Surrogate-model predictions

## Ag4SiO4 (101) [P42/n]/Ag2BaSnSe4 (010) [I222]
ML-r2SCAN+rVV10 results
work of separation: 1.01 J/m²